Estimates from a network trained on simulations for possibly hypothetical materials (not calculations).

ML-r2SCAN with HSE06 band edges run on Si(TeO3)2 (space group #1), N dopant on an O site (remark: further charges may be stable) finished: (0/-) CTL above the VBM = 1.91 eV